CaAgO2 (No. 33) / ML-r2SCAN / electron polaron binding energy E_p 98 meV
CaZnTeO5 (No. 15) / ML-r2SCAN / electron polaron binding energy E_p 117 meV
Zr2O3 (Aea2) / ML-r2SCAN / electron polaron binding energy E_p 62 meV
LiSb (No. 14) / ML-r2SCAN+rVV10 and r2SCAN / electron polaron binding energy E_p 9 meV
Ba2SrMg3O6 (No. 26) / ML-r2SCAN / electron polaron binding energy E_p 145 meV
AlTe (No. 194) / ML-r2SCAN+rVV10 and r2SCAN / electron polaron binding energy E_p 10 meV
SrBi2O4 (Pnma) / ML-r2SCAN / electron polaron binding energy E_p 129 meV
Ca2Y2O5 (No. 139) / ML-r2SCAN / electron polaron binding energy E_p 178 meV
CuSnGeS4 (No. 82) / ML-r2SCAN / electron polaron binding energy E_p 31 meV
CsTl2NbS4 (No. 19) / ML-r2SCAN+rVV10 and r2SCAN / electron polaron binding energy E_p 76 meV
C6H15BrP3NaB3 (P31c) / ML-r2SCAN+rVV10 and r2SCAN / electron polaron binding energy E_p 53 meV
AlSiAgTe6 (No. 72) / ML-r2SCAN+rVV10 and r2SCAN / electron polaron binding energy E_p 8 meV
KCaAs (P4/nmm) / ML-r2SCAN+rVV10 and r2SCAN / electron polaron binding energy E_p 27 meV
Ba3AmNpTlO9 (No. 148) / ML-r2SCAN / electron polaron binding energy E_p 179 meV
Ni2Sb2O7 (No. 12) / ML-r2SCAN / electron polaron binding energy E_p 80 meV
Cs2S5 (No. 19) / ML-r2SCAN+rVV10 and r2SCAN / electron polaron binding energy E_p 52 meV
Y2TeS2 (No. 109) / ML-r2SCAN+rVV10 and r2SCAN / electron polaron binding energy E_p 42 meV
ordered Ba0.75Sr0.25H2 (No. 3) / ML-r2SCAN / electron polaron binding energy E_p 181 meV
Ba3AlO4H (No. 140) / ML-r2SCAN / electron polaron binding energy E_p 254 meV
BaZnTeO5 (No. 15) / ML-r2SCAN / electron polaron binding energy E_p 101 meV
K2CdCl4 (I4/mmm) / ML-r2SCAN+rVV10 and r2SCAN / electron polaron binding energy E_p 111 meV
La17Sc6RuO36 (P1) / ML-r2SCAN / electron polaron binding energy E_p 239 meV
B2TeS2 (No. 109) / ML-r2SCAN / electron polaron binding energy E_p 11 meV
ThTa2O7 (Imma) / ML-r2SCAN / electron polaron binding energy E_p 207 meV